# Output of a DFT surrogate for real and hypothetical materials

formula, symmetry, system, functional, lattice component of thermal diffusivity [mm²/s]
SnMg₂S₄, Pnma, evaluated at temperature T = 300 K, ML-r2SCAN+rVV10, 1.8
CaBiTaO5, Pbca, at 300 K, ML-r²SCAN, 0.8
IrOF, P6₃, evaluated at temperature T = 300 K, ML-r²SCAN, 13
MgCu₂S₂, P3̄m1, evaluated at temperature T = 300 K, ML-r²SCAN, 0.7
ThLa₂Se₅, Pnma, evaluated at temperature T = 300 K, ML-r²SCAN, 1.0
KBiSe2, P63/mmc, at 300 K, ML-r2SCAN+rVV10, 1.1
Sn₂Ca₃O₇, I4/mmm, evaluated at temperature T = 300 K, ML-r²SCAN, 1.0
Na20Se2S3O15, P321, at 300 K, ML-r2SCAN+U, 0.6